According to ML-r2SCAN shifted to the HSE06 gap, Sc2ZrS5 in Pnma, #62 has a long-wavelength index of refraction of 2.96.

According to ML-r2SCAN+rVV10 shifted to the HSE06 gap, C10H18N2O7 in Pc, #7 has a long-wavelength index of refraction of 1.592.